Estimated by a model fitted to DFT

Formula & Theory & Work of separation [J/m²] \\
\hline
P-62m Pt2Ge(11-21) on Pm-3m LaPd3(111) & estimated r2SCAN+rVV10 & 2.92 \\
film of lead sulfide (111) on SrZrN2(10-14) & estimated r2SCAN+rVV10 & 0.81 \\